{"compound": "La₀.₅₁Ti₀.₃₆Hf₀.₁₃O₁.₇₅ glass", "method": "ML-r2SCAN+rVV10", "remark": "a learned potential made the glass", "energy of formation [eV atom⁻¹]": -3.66}